Surrogate-model predictions

At the ML-estimated HSE06 level, a defect pair of carbon-site fluorine and sodium at an interstitial site in 4H-silicon carbide shows a binding energy (positive if they attract) (F_C(+1) + Na_i(+1) → F_C–Na_i(+2)) of 0.33 eV.
According to estimated HSE06, a defect pair of hafnium-site beryllium and lithium at an interstitial site in monoclinic hafnium oxide (remark: shallow levels aren't counted) has a transition level above valence band (+2/+1) of 0.4 eV.
According to surrogate r2SCAN, Cl$_\text{i}$ migration in silicon (charge state -1) has a migration barrier of 1.21 eV.
At the surrogate HSE06 level, interstitial vanadium diffusion in anatase titanium dioxide (I4$_{1}$/amd) (charge state +3) shows a migration barrier of 1.29 eV.
At the ML-predicted HSE06 level, Mn$_\text{i}$ migration in gallium nitride (charge state +3) shows a migration barrier of 1.37 eV.
At the ML-HSE06 level, a defect pair of silicon-site arsenic and silicon-site lutetium in hafnon (hafnium silicate) shows a binding energy (positive if they attract) (As_Si(+1) + Lu_Si(-1) → As_Si–Lu_Si(0)) of 0.42 eV.
At the estimated HSE06 level, a defect pair of oxygen-site carbon and copper at an interstitial site in sapphire (alumina) (remark: shallow levels aren't counted) shows a transition level above valence band (+3/+1) of 2.27 eV.
According to ML-estimated HSE06, a defect pair of boron-site manganese and a nitrogen antisite on the boron site in h-boron nitride (P6$_{3}$/mmc) has a binding energy (positive if they attract) (Mn_B(-1) + N_B(0) → Mn_B–N_B(-1)) of 1.32 eV.
According to ML-HSE06, a defect pair of oxygen-site nitrogen and indium-site titanium in cubic indium oxide has a binding energy (positive if they attract) (N_O(+2) + Ti_In(+1) → N_O–Ti_In(+3)) of -0.14 eV.
According to ML-estimated HSE06, Ti on Ge's site next to interstitial Na in diamond-cubic Ge (Fd-3m) has a binding energy (positive if they attract) (between neutral defects) of 0.13 eV.
At the ML-estimated HSE06 level, a defect pair of gallium-site tin and chlorine at an interstitial site in monoclinic gallium oxide shows a binding energy (positive if they attract) (Fermi level at the host's own trapped hole's level) of -0.5 eV.
According to ML-estimated HSE06, interstitial Cu next to interstitial Cu in alpha-quartz SiO2 (P3221) has a binding energy (positive if they attract) (Fermi level at the conduction band's bottom) of 0.05 eV.